Neural-network predictions for known or invented materials (not simulated directly)

| Crystal | Space group | Case | Method | Remark | Result |
|---|---|---|---|---|---|
| NiP on a Ge(100) substrate | - | - | ML-r2SCAN with HSE06 band edges | this method failed a lab check | electron barrier 0.6 eV |
| CaScGaS₄ | Imma, No. 74 | (101) slab | ML-r2SCAN+rVV10 | - | surface energy 0.7 J/m² |
| amorphous Sr₀.₄₆Al₀.₃₇Si₀.₁₇O₁.₃₅₅ | - | - | ML-DFT (r2SCAN) | a learned potential made the glass | predicted gap with tail states 3.9 eV |
| PbZr/a-HfO₂ interface, interfacial oxygen 7 nm⁻² | - | - | ML-DFT (r2SCAN) | a learned potential made the glass | unrelaxed work of separation 3.6 J/m² |
| AgCoO₂ | P6₃/mmc, No. 194 | (112̄0) slab, from the bulk band edges | ML-hybrid DFT (HSE06) | - | ionization potential 6.1 eV |
| Ni₃TeO | Pm3̄m, No. 221 | - | ML-DFT (r2SCAN) | - | bulk modulus 154 GPa |
| Li₂Te | P6₃/mmc, No. 194 | (112̄6) slab | ML-r2SCAN+rVV10 | - | ionization potential 4.6 eV |
| amorphous Si₀.₆₈Ga₀.₂₃Y₀.₀₆Na₀.₀₃O₁.₈₁ | - | - | ML-r2SCAN+rVV10 | a learned potential made the glass | Young's modulus 66 GPa |
| AuAl₂PN₄ | I4̄2m, No. 121 | (101) slab | ML-DFT (r2SCAN) | - | ionization potential 5.2 eV |
| Mg₂Hg₂TeO₃ | C2, No. 5 | - | ML-DFT (r2SCAN) | - | electronic permittivity by r2SCAN 6.2 |
| Gd₂S₂Te | P1̄, No. 2 | temperature: 300 | ML-DFT (r2SCAN) | - | mean lattice thermal conductivity with one isotope of each element at 300 K by the Boltzmann equation in r2SCAN 2.4 W/(m K) |
| Co4Ir3F | P63/mmc | - | ML-r2SCAN+rVV10, from the Fermi surface | - | mean plasma frequency 4.2 eV |
| amorphous Ga₀.₈₃Y₀.₁₇O₁.₅ | - | - | an ML model of a learned potential | - | density 4.4 g/cm³ |
| Na₃Sc₃TcO₈ | R3̄m, No. 166 | - | ML-DFT (r2SCAN) | - | energy of formation -2.8 eV per atom |
| LaHf₂Zr₂Nb₃N₈ | P6₃mc, No. 186 | - | ML-DFT (r2SCAN) | - | bulk modulus 257 GPa |
| Pb2MgO5 | C2/m | neutral O vacancy, O-rich | ML-r2SCAN+rVV10 | - | defect formation energy 1.2 eV |
| Li5Sc3Zn5Rh2Se6S9 | P21/c | - | ML-r2SCAN+rVV10 | - | hole mass 1.0 m_e |
| SmWO4Br | Ima2 | - | ML-DFT (r2SCAN) | - | energy of formation -2.7 eV per atom |
| YAgCr₂O₈ | I4̄, No. 82 | - | ML-hybrid DFT (HSE06) | - | predicted band gap 2.4 eV |
| Cu₂Ga₂TeS₃ | C2, No. 5 | - | ML-HSEsol | without LO-TO splitting | top optical phonon 348 cm⁻¹ |
| BaZnSi₄O₁₀ | P4/ncc, No. 130 | - | ML-hybrid DFT (HSE06) | - | predicted band gap 6.0 eV |
| amorphous Hf₇₄N₂₆ (2.782 g/cc) | - | - | ML-r2SCAN+rVV10 | a learned potential made the glass | formation energy -0.7 eV/atom |
| 6H-perovskite Ba₃NiIr₂O₉ | - | (101̄2) slab, from the bulk band edges | ML-hybrid DFT (HSE06) | - | ionization potential 5.5 eV |
| amorphous B50Ta27Hf16Ti7 oxide | - | - | ML-r2SCAN+rVV10 | a learned potential made the glass | density 5.2 g/cm³ |
| YTiH₄ | R3̄m, No. 166 | (011̄2) slab | ML-r2SCAN+rVV10 | - | work function 3.0 eV |
| IrPt2Zn4 | Cmmm | neutral Ir vacancy, Ir-rich | ML-DFT (r2SCAN) | - | defect formation energy 0.8 eV |
| Cu3Au(111) on InTaO4(−111) (wolframite structure) | - | - | ML-r2SCAN+rVV10 with HSE06 band edges | - | electron barrier 2.2 eV |
| C2/m CuAl(11-2) on P63/mmc PtSn(10-10) | - | - | ML-r2SCAN+rVV10 | this method failed a lab check | work of separation 2.2 J/m² |
| Zr6Au5OsP6 | Amm2 | (120) surface | ML-r2SCAN+rVV10 | - | work function 4.3 eV |
| TaB on a Si(100) substrate, with Ge segregated at the interface | - | - | ML-r2SCAN with HSE06 band edges | this method failed a lab check | electron barrier 0.5 eV |
| CoCrC₂ | Pnma, No. 62 | (111) slab | ML-DFT (r2SCAN) | - | surface energy 2.0 J/m² |
| Cs2SnSb2BrF9 | P-3m1 | - | ML-DFT (r2SCAN) | - | hole mass 2.0 m_e |